Estimated by a model fitted to DFT

surrogate r2SCAN+rVV10 run on Cmcm Zr3AlN(001) on Pm-3m FeRh(110) finished: interfacial work of separation = 3.41 J/m2
surrogate r2SCAN+rVV10 run on C2/m Pt3Si(110) on I4/mcm Nb5Si3(101) finished: interfacial work of separation = 4.4 J/m2